Compound & Space group & Method & Maximum thin-film energy harvesting figure of merit [GPa] \\
\hline
ZnMoO$_3$ & C222$_1$, no. 20 & ML-r2SCAN+U and PBEsol+U & 1.39 \\
KMg(BH4)3 & Pna21 & ML-DFT-r2SCAN & 0.18 \\
SrScU$_2$In$_3$S$_{11}$ & P1, no. 1 & ML-r2SCAN+rVV10 and r2SCAN & 1.80 \\
NiAl$_2$S$_4$ & P4$_1$22, no. 91 & ML-r2SCAN+U and HSE06 & 0.00 \\
ordered Mg$_{0.2}$Zn$_{0.8}$S & P3m1, no. 156 & ML-DFT-r2SCAN & 1.13 \\
GaSbO4 & I41md & ML-DFT-r2SCAN & 0.00 \\
Gd$_3$InO$_6$ & Pmc2$_1$, no. 26 & ML-DFT-r2SCAN & 2.81 \\
MgAl(BO$_3$)F$_2$ & P-62c, no. 190 & ML-DFT-r2SCAN & 0.56 \\
FrClO$_4$ & F-43m, no. 216 & ML-DFT-r2SCAN & 0.02 \\
ZnGa$_4$S$_7$ & Pmn2$_1$, no. 31 & ML-r2SCAN+rVV10 and r2SCAN & 0.35 \\
AsNi$_2$MnO$_6$ & R3, no. 146 & ML-r2SCAN+U and HSE06 & 3.68 \\
CaHg2F12 & C2 & ML-r2SCAN+rVV10 and r2SCAN & 0.51 \\